Calculated results with some random noise added

Crystal & Symmetry & System & Theory & Binding energy (positive if they attract) (Ti_Hf(-1) + H_i(+1) → Ti_Hf–H_i(0)) [eV] \\
\hline
polar orthorhombic HfO2 & Pca21 & Ti_Hf-H_i complex & approximate HSE06 & 0.55 \\